Estimates, from a fitted model

# ML-estimated formation energy [eV/at.]; ML-estimated volume per atom [Å³]
Zr$_{0.96}$Th$_{0.04}$Br$_{2.87}$ -1.64 31
H$_4$O$_{10}$U$_2$Zr -2.54 12.7
MnTh$_3$ -0.09 27
ThF3O8 -1.41 14.6
cubic CsUO$_3$ (Pm$\bar{3}$m, #221) -3.16 17.1
Cs$_4$Cu$_3$Po$_2$Br$_{18}$ -0.98 34
ThCuMo$_3$O$_{12}$ -2.24 15.1
Pu2Mg17 -0.05 24